Machine-learning estimates, not calculations

1. Fm-3m NaCl(100) grown on F-43m LiAlSi(100): ML-predicted r2SCAN+rVV10 work of separation W_sep 0.37 J m-2